Surrogate-model predictions

compound; theory; remark; work of separation [J/m²]
Ce(001) on top of Ti-terminated Ti₂GaC(0001) (211 MAX type); estimated r2SCAN+rVV10; this method has passed no lab check, and failed one on pairs that react; 2.97
F-43m HoNiSb(110) on F-43m ZnS(110); estimated r2SCAN+rVV10; -; 1.07
Zr(101̄0) (P6₃/mmc)/Pt₂Si(100) (I4/mmm) junction; estimated r2SCAN+rVV10; -; 4.23
R-3m Bi(01-12) on C2/c GdNbO4(110); estimated r2SCAN+rVV10; this method failed a lab check: work of separation; 0.36
Fm-3m ScB12(110) on R-3 BiI3(01-12); estimated r2SCAN+rVV10; this method failed a lab check: work of separation; 1.18
Ti₃Al(101̄0) (P6₃/mmc)/Co(101̄1) (P6₃/mmc) junction; estimated r2SCAN+rVV10; -; 4.76
Cr₃C₂(001) (Pnma)/Ra(110) (Im3̄m) junction; estimated r2SCAN+rVV10; -; 1.6
P42/mnm IrO2(100) on P6/mmm HfB2(0001); estimated r2SCAN+rVV10; -; 6.13
Pd₄Se(100) (P4̄2₁c)/LaCuO₃(101̄4) (R3̄c) junction; estimated r2SCAN+rVV10; -; 1.9
Co(0001) on top of TiO2-terminated BaTiO₃(001) (cubic perovskite type); estimated r2SCAN+rVV10; this method failed a lab check: a work of adhesion's change between two substrates; 1.76
P63/mmc CuS(0001) on P63/mmc Pt2Si3(0001); estimated r2SCAN+rVV10; -; 2.55
ZrO₂(101) (P4₂/nmc)/Cd₂GeAs₄(100) (Pnma) junction; estimated r2SCAN+rVV10; -; 0.87
Ti(0001) on top of BaWO₄(101) (scheelite type); estimated r2SCAN+rVV10; this method failed a lab check: a work of adhesion's change between two substrates; 1
Cu(111) on top of SnO(001) (litharge type); estimated r2SCAN+rVV10; this method failed a lab check: a work of adhesion's change between two substrates; 1.31
Cmcm Pd3Te2(010) on P42/nmc ZrO2(100); estimated r2SCAN+rVV10; this method failed a lab check: work of separation; 0.85
ZrOS(110) (P2₁3)/Gd₃BiO₃(100) (C2/m) junction; estimated r2SCAN+rVV10; -; 1.58